ML-r2SCAN and r2SCAN+rVV10 predicts that Cs4Rb8NbV3Se12S4 (space group C222_1) has an electronic permittivity of 3.94.
ML-r2SCAN and r2SCAN+rVV10 gives CdGa4As4S (space group R3m) an electronic permittivity of 10.2.
ML-r2SCAN+U and HSE06 predicts that MnTi3Sb2(PO4)6 (space group P1) has an electronic permittivity of 3.34.
ML-r2SCAN and r2SCAN+rVV10 gives La3SbS6 (space group Cmc2_1) an electronic permittivity of 6.78.
ML-DFT-r2SCAN predicts that Th(C2O4)(OH)2 (space group C2) has an electronic permittivity of 2.97.
ML-DFT-r2SCAN gives Sr3Ga2N4 (space group C2/c) an electronic permittivity by r2SCAN of 5.76.
ML-DFT-HSE06 gives GdCuO3 (space group Pnma) an electronic permittivity of 6.64.
ML-DFT-r2SCAN gives AgCu7Ga8O16 (space group P1) an electronic permittivity by r2SCAN of 5.49.